ML-r²SCAN gives the (100) face of CuHgScSnTe4 [I-4, #82] a surface energy per unit area of 0.2 J/m².

ML-HSE06 predicts that AgBaO2 [Pnma, #62] has a predicted energy band gap of 0.7 eV.

ML-r²SCAN predicts that Hf5Ga3 on H-terminated diamond(110) has an interfacial energy σ of 0.9 J/m².

ML-BEEF-vdW, on RPBE's structures gives the (11-20) face of GeZn3 [P63/mmc, #194] an E_ads of CO (BEEF-vdW) of -0.1 eV.

ML-r²SCAN+rVV10 with HSE06 band edges predicts that a Nb4AlC3(0001) contact on ZrSe3(001) (remark: this method failed a lab check) has an n-type barrier height of 0.0 eV.

ML-r²SCAN predicts that YZn3 on Si(001), with Sn segregation has an interfacial energy σ of 0.6 J/m².

ML-r²SCAN on a learned potential's paths predicts that B vacancy migration in BLiO3Rb2 [C2, #5] (ion charge: 2, path: the easiest) has a diffusion barrier of 1.3 eV.

ML-r²SCAN predicts that AuF6Y [P422, #89] (remark: without LO-TO splitting) has a highest optical phonon frequency at Γ of 600 1/cm.

ML-HSE06 predicts that In3GaF12 [P2] has a predicted energy band gap of 6.0 eV.

ML-r²SCAN with HSE06's shift gives a-Al0.71Ta0.29O1.79 (remark: a learned potential made the glass; this method failed a lab check) a predicted optical band gap (Tauc) of 5.0 eV.

ML-HSE06 predicts that Mg2O9PtSi3 [F-43m, #216] has a high-frequency relative permittivity of 2.8.

ML-r²SCAN with HSE06 band edges predicts that HfW2 on Si(001), with segregated Au (remark: this method failed a lab check) has an n-type barrier height of 0.4 eV.

ML-r²SCAN with HSE06's shift predicts that amorphous Si55B33Na12 oxide (remark: a learned potential made the glass; this method failed a lab check) has a predicted optical band gap (Tauc) of 7.4 eV.

ML-r²SCAN+rVV10 gives amorphous Sb18Si28Ge27Te27 (remark: a learned potential made the glass) an elastic modulus (E) of 43 GPa.

ML-r²SCAN gives amorphous SiO2/HfO2 with a mixed-oxide dipole layer (75% Al, 25% Cs) (remark: a learned potential made the glass; this method failed a lab check; the HfO2 is largely crystalline) a Vt shift of -0.53 V.

ML-r²SCAN predicts that the (100) face of CuGeHf [I4/mmm, #139] has a r2SCAN-calculated oxygen adsorption energy ΔE_O of -2.1 eV.

ML-r²SCAN predicts that SbSr on amorphous HfO2 (remark: a learned potential made the glass) has an unrelaxed W_sep of 1.9 J/m².

ML-r²SCAN predicts that Hg2MgNi2Tb2 [Cmmm, #65] has a formation energy per atom of -0.4 eV per atom.

ML-r²SCAN predicts that KO8Pa2Ta [P-42m, #111] has a formation energy per atom of -3.5 eV per atom.

ML-RPBE predicts that the (01-15) face of Sb2O3 (antimony sesquioxide) [R-3m, #166] has a H adsorption energy (RPBE) of 0.8 eV.

ML-r²SCAN+rVV10 with HSE06 band edges predicts that MgTe2(110)/monoclinic Ga2O3(100) has a valence band step from Ga2O3 to MgTe2 of 3.3 eV.

ML-r²SCAN predicts that BaCaOSe [C2/m, #12] has a hole mass of 1.3 m_0.

ML-HSE06 gives K6Mo2O9 [Fm-3m] a predicted energy band gap of 3.6 eV.

ML-RPBE gives the (310) face of Cu2ScTe3 [C2/m, #12] a RPBE adsorption energy of CO of -0.5 eV.